Rough figures, taken from calculations and perturbed at random.

Modelling Sb for Si in plane 1 (site 1, with 3 Ge and 1 Si as neighbours) at a contact of amorphous Ti0.50(Si,Ge)0.50 on Si0.5Ge0.5, sample 15 with approximate r²SCAN (Ansatz, unrelaxed), one finds that the electron injection barrier shift is -0.6 eV.
The Schottky barrier Φn obtained with approximate r²SCAN with HSE06 band edges for HfMo2/ZnTe(110) (remark: this method failed its lab check) is 0.85 eV.
With the approximate dielectric-dependent hybrid + SOC functional, the valence band offset (NaTaO3 relative to KTa0.75Nb0.25O3) for the junction between NaTaO3 and KTaxNb1−xO3 (x = 0.75) grown on Ba0.5Sr0.5TiO3(001) works out to -0.18 eV.
For Be on Ga's site next to Zn on Ga's site in CuAu-I ordered InGaAs2 (P-4m2, an ordered alloy), the approximate HSE06 hybrid DFT binding energy of the complex (neutral defects, > 0 is attractive) is -0.90 eV.
When the junction between Si0.15625Ge0.71875Sn0.125 and Ge grown on Ge(001) is treated with approximate HSE06 + SOC, the conduction band offset (Ge relative to Si0.15625Ge0.71875Sn0.125) is 0.0 eV.
The approximate r2SCAN meta-GGA data give the migration energy in the (0 0 1) plane for Ar_i diffusion in bulk 2H-molybdenum disulfide (#194, q = 0) (remark: r2SCAN's barrier changed by -0.35 eV from the smaller supercell to the larger, so it may not be converged in the cell's size) as about 1.48 eV.
Property: E_seg (from bulk Si); system: substitutional Zn on Ge or Si sites at the Ge/Si(110) interface (0.8×10¹⁴ per cm²); approximate r2SCAN meta-GGA value: about -0.90 eV.
When Ni_i diffusion in zinc blende aluminum arsenide (#216, q = 0) is treated with approximate HSE06 hybrid DFT, the migration barrier for 3D diffusion is 0.46 eV.
